These calculated values have been blurred a little, so none is exact.

The table lists the approximate r²SCAN (VASP, relaxed) segregation energy with respect to a bulk site for Sb_Si at the a-Ti₀.₅₀(Si,Ge)0.50/Si₀.₅Ge₀.₅ interface (wide sample 6, layer 2, site 3, nearest neighbors: 2 Ge, 2 Si) as -1.0 eV.
In the approximate hybrid DFT (HSE06) description of the Na–vacancy pair moving on the Zn sublattice in zinc-blende ZnTe (q=-3) (remark: The guest and the vacancy have formal charges of one sign, so they may repel, and be kept together only by the definition; In r2SCAN a form with the empty site further from the guest, or the host further rearranged, lies up to 0.2 eV below the lowest compact form), the migration energy (E_m) for three-dimensional transport is about 1.11 eV.
Approximate DFT (r2SCAN) | lead substituted for germanium or silicon at the interface of Si₀.₇₅Ge₀.₂₅ grown on Si(001) (0.84·10¹⁴ at./cm²) (remark: the alloy is an ordered stand-in) | segregation energy relative to bulk silicon | -0.03 eV
The approximate hybrid DFT (HSE06) number for the E_seg (relative to bulk GaAs) of Te in place of As at the interface of Al0.5Ga0.5As on GaAs(001) (1.56×10¹⁴ per cm²) is 0.04 eV.
Applied to Beᵢ diffusion in monoclinic hafnium dioxide (q=+2), approximate DFT (r2SCAN) gives the E_m along [0 0 1] as about 0.9 eV.
The migration energy (E_m) for three-dimensional transport that approximate hybrid DFT (HSE06) assigns to Snᵢ diffusion in 3C-silicon carbide (q=+2) (remark: The final single points moved r2SCAN's barrier by +0.29 eV, so it depends on the k-points, or on which electronic state a run finds; In r2SCAN another form that isn't compact lies up to 0.3 eV below the one that the barrier counts from; At the lowest form or the saddle a carrier is only weakly bound, and spreads over much of the supercell; At the highest saddle the closed shell isn't the lowest electronic state) is about 3.8 eV.
The approximate DFT (r2SCAN) functional places the segregation energy relative to bulk silicon for the Ge/Si(110) heterostructure with an interfacial Ge or Si atom replaced by B (1.59·10¹⁴ at./cm²) at about -0.40 eV.
The approximate r²SCAN+rVV10 with HSE06 band edges functional places the VBO (Pb₂ZrTiO₆ − CdTe) for Pb₂ZrTiO₆(100) (I4mm) [perovskite (110)] on top of CdTe(110) (F-43m) at -1.2 eV.
Note on the Cu(110)–ZrS₂ monolayer interface: W_ad (unrelaxed) with approximate r²SCAN+rVV10 is about 1.32 J/m².
Note that the approximate HSE06+SOC change in electron Schottky barrier height for Al substituting for Si in atomic layer 2 (site 2, coordinated by 1 Ti, 2 Ge and 2 Si) in sample 2 of an amorphous Ti₀.₅₀(Si,Ge)0.50 contact on Si₀.₅Ge₀.₅ is 0.2 eV.
If you need the segregation energy with respect to a bulk site for substitutional P on Si site 1 (1 Ni and 3 Si neighbors) in the film of the amorphous Ni₀.₅₀Si₀.₅₀/Si contact (sample 3), approximate r²SCAN (Ansatz, on VASP's structure) gives about -0.79 eV.
If approximate hybrid DFT (HSE06) is used for Sc substituting for Ga neighboring F at an interstitial site in wurtzite gallium(III) nitride (P6₃mc) (remark: Sc_Ga–F_i can rearrange into a lower defect; F_i can rearrange into a lower defect), the resulting association energy for neutral pair from neutral constituents (energy cost of separating the pair) is about 0.3 eV.
For reference, the approximate DFT (r2SCAN) minimum computed energy of the pair at 5.55 Å relative to the pair at its shortest separation (total charge +2) for As substituting for Si neighboring Sb substituting for Si in zinc-blende SiGe (modeled as an ordered alloy) is -0.2 eV.
We consider a SiGe (84.375% Ge)/SiGe (96.875% Ge) heterostructure (substrate: Si₀.₁₅₆₂₅Ge₀.₈₄₃₇₅(001)), for which the approximate HSE06+SOC VBO (Si₀.₁₅₆₂₅Ge₀.₈₄₃₇₅ − Si₀.₀₃₁₂₅Ge₀.₉₆₈₇₅) is -0.11 eV.
Note on Si substituting for Sc neighboring H at an interstitial site in bixbyite scandium(III) oxide: metastable (1+/0) defect level below the bottom of the conduction band with approximate hybrid DFT (HSE06) is about 3.8 eV.
The CBO (CeO₂ − TiS₂) that approximate r²SCAN+rVV10 with HSE06 band edges assigns to CeO₂(111) (Fm-3m) on top of TiS₂(0001) (P-3m1) is 0.69 eV.
